1. La8Al3V3O22 [I-4m2], absolute temperature 300 K: ML-r2SCAN lattice thermal conductivity (c) 3.02 W/(m K)
2. Ag2NiO2 [P212121]: ML-r2SCAN+U hole density of states mass 3.66 m_e
3. NiIr2O6 [P31c]: ML-r2SCAN+U vibrational free energy (298 K) 51 meV/atom
4. ScNi4Al3 [R-3m]: ML-r2SCAN elastic constant (C11) 271 GPa
5. WTe(AsTe4) [Cc]: ML-r2SCAN+U Debye temperature of the mean phonon frequency 218 K
6. Na3CuO2 [P42/mnm]: ML-r2SCAN hole mass (along c) 12.4 m_e
7. CuTeSeCl [P21/c]: ML-r2SCAN r2SCAN gap without the coupling 1.01 eV
8. YSeCl [Pnnm]: ML-r2SCAN cohesive energy 5.04 eV/atom